ML estimates (not simulated directly):

rock salt-type BaO(110) with a RuAl(110) overlayer; ML-r2SCAN+rVV10 with HSE06 band edges; electron barrier: 0.51 eV
HfO2(110) (polar orthorhombic hafnia type) with a Cu3Au(111) overlayer; ML-r2SCAN+rVV10 with HSE06 band edges; electron barrier: 2.91 eV
fluorite-type PbF2(110) with a Pt(111) overlayer; ML-r2SCAN+rVV10 with HSE06 band edges; electron barrier: 3.34 eV
rock salt-type KBr(110) with a TiAl(101) overlayer; ML-r2SCAN+rVV10 with HSE06 band edges; electron barrier: 1.38 eV
fluorite-type PbF2(111) with a Nb(110) overlayer; ML-r2SCAN+rVV10 with HSE06 band edges; electron barrier: 2.18 eV
scheelite-type CaWO4(001) with a Sn(100) overlayer; ML-r2SCAN+rVV10 with HSE06 band edges; electron barrier: 1.16 eV
SiC(110) (zinc blende type) with an Ir(001) overlayer; ML-r2SCAN+rVV10 with HSE06 band edges; electron barrier: 0.91 eV
BaO-terminated cubic perovskite-type BaTiO3(001) with a Nb(110) overlayer; ML-r2SCAN+rVV10 with HSE06 band edges; electron barrier: -0.06 eV
TiAl(101) on SiC(11−20) (4H structure); ML-r2SCAN+rVV10 with HSE06 band edges; electron barrier: 1.31 eV
rock salt-type NaF(110) with a Co(0001) overlayer; ML-r2SCAN+rVV10 with HSE06 band edges; electron barrier: 3.36 eV
fluorite-type CdF2(110) with an Os(0001) overlayer; ML-r2SCAN+rVV10 with HSE06 band edges; electron barrier: 0.82 eV
fluorite-type CeO2(110) with a Cu(111) overlayer; ML-r2SCAN+rVV10 with HSE06 band edges; electron barrier: 0.94 eV
β-YF3-type YF3(010) with a Cu(111) overlayer; ML-r2SCAN+rVV10 with HSE06 band edges; electron barrier: 3.97 eV
Sr-terminated orthorhombic perovskite-type SrHfO3(010) with a CuAu(101) overlayer; ML-r2SCAN+rVV10 with HSE06 band edges; electron barrier: 3.04 eV
BaO-terminated cubic perovskite-type BaTiO3(001) with a V(110) overlayer; ML-r2SCAN+rVV10 with HSE06 band edges; electron barrier: -0.06 eV
Ru(0001) on AlF3(01−12) (rhombohedral trifluoride structure); ML-r2SCAN+rVV10 with HSE06 band edges; electron barrier: 2.34 eV